# Approximate values from a learned model for real and hypothetical materials (not simulated directly)

ML-HSE06 hybrid DFT run on rhombohedral K2Cd3BiTe7 (space group R-3m) finished: estimated energy gap = 0.0 eV
ML-HSE06 hybrid DFT run on InGaSe3S2 (space group P1) finished: estimated energy gap = 2.3 eV
ML-HSE06 hybrid DFT run on trigonal NaMnGaF6 (space group P321) finished: estimated energy gap = 5.2 eV
ML-HSE06 hybrid DFT run on NaScMg2S4 (space group P-3m1) finished: estimated energy gap = 3.0 eV
ML-GW (G0W0@HSE06) run on monoclinic MoRu6Al5 (space group P2/c) finished: estimated energy gap = 0.5 eV
ML-HSE06 hybrid DFT run on orthorhombic SrCaBeSbP (space group Cmc2_1) finished: estimated energy gap = 0.8 eV
ML-HSE06 hybrid DFT run on orthorhombic LiMnH3 (space group Pmmn) finished: estimated energy gap = 0.0 eV
ML-HSE06 hybrid DFT run on CeYO2I2 (space group P4mm) finished: estimated energy gap = 3.4 eV